{"formula": "monoclinic KV5S8", "sg": "Cm", "xc": "ML-r2SCAN", "hole effective mass mp* [m₀]": 2.47}
{"formula": "Cs2UBr5Cl", "sg": "I4mm", "xc": "ML-r²SCAN+U+rVV10", "hole effective mass mp* [m₀]": 12.0}
{"formula": "cubic Sr2Ge7SbRuF33", "sg": "I-43m", "xc": "ML-r2SCAN", "hole effective mass mp* [m₀]": 48}
{"formula": "triclinic Li8BeSi4Ni3Se16", "sg": "P1", "xc": "ML-r2SCAN", "hole effective mass mp* [m₀]": 4.1}
{"formula": "triclinic C28H20Br2CdN8O2", "sg": "P-1", "xc": "ML-r²SCAN+rVV10", "hole effective mass mp* [m₀]": 7.2}
{"formula": "tetragonal AgTlF4", "sg": "I41/a", "xc": "ML-r2SCAN", "hole effective mass mp* [m₀]": 10.2}
{"formula": "monoclinic YGaO3", "sg": "C2", "xc": "ML-r²SCAN+U", "hole effective mass mp* [m₀]": 5.3}
{"formula": "La2ZnNiS5", "sg": "P-1", "xc": "ML-HSE06 with spin-orbit coupling where it matters, averaged at 300 K, over all directions", "average hole effective mass (HSE06) [m₀]": 1.18}
{"formula": "La2Si2O7", "sg": "P21/c", "xc": "ML-r2SCAN", "hole effective mass mp* [m₀]": 4.2}
{"formula": "K2H2I3Cl", "sg": "P3m1", "xc": "ML-r²SCAN+rVV10", "hole effective mass mp* [m₀]": 1.58}
{"formula": "trigonal Gd3Nb3IrPt2O18", "sg": "P-31c", "xc": "ML-r2SCAN", "hole effective mass mp* [m₀]": 5.9}
{"formula": "Hg2BeTe3", "sg": "Cc", "xc": "ML-HSE06 with spin-orbit coupling where it matters, averaged at 300 K, over all directions", "average hole effective mass (HSE06) [m₀]": 0.40}
{"formula": "tetragonal MgBe3Se4", "sg": "I-42m", "xc": "ML-r2SCAN", "hole effective mass mp* [m₀]": 0.73}
{"formula": "triclinic KLiFe2Cl8", "sg": "P-1", "xc": "ML-r²SCAN+U+rVV10", "hole effective mass mp* [m₀]": 6.7}
{"formula": "orthorhombic sodium magnesium phosphate", "sg": "Pnma", "xc": "ML-r2SCAN", "hole effective mass mp* [m₀]": 4.0}
{"formula": "monoclinic C12H8FeO2", "sg": "P21/m", "xc": "ML-r²SCAN+rVV10", "hole effective mass mp* [m₀]": 20.6}